Estimates from a network trained on simulations for known or invented materials (not calculations):

With ML-DFT-r2SCAN, we obtain for Eu2O2Se (space group P-3m1) an interband ε2 (2 eV) of 0.88.

With ML-DFT-r2SCAN, we obtain for B₂LaMgPd₂ (space group F-43m) an interband ε2 (2 eV) of 11.9.

With ML-DFT-r2SCAN, we obtain for BaMnP₂V (space group I-4m2) an interband ε2 (2 eV) of 9.6.

Calculations on Ca₂ScTe₃ (space group P-3m1) with ML-DFT-r2SCAN yield an interband ε2 (2 eV) of 1.14.

Calculations on La₄MoSi₆W (space group Amm2) with ML-DFT-r2SCAN yield an interband ε2 (2 eV) of 19.4.

With ML-DFT-r2SCAN, we obtain for Ga₇TiY₇ (space group P4₂/mnm) an interband ε2 (2 eV) of 25.8.

Calculations on Al₂Au₃In₄ (space group Cm) with ML-DFT-r2SCAN yield an interband ε2 (2 eV) of 26.0.

With ML-DFT-r2SCAN, we obtain for Pt₂RhSi (space group C2/m) an interband ε2 (2 eV) of 26.0.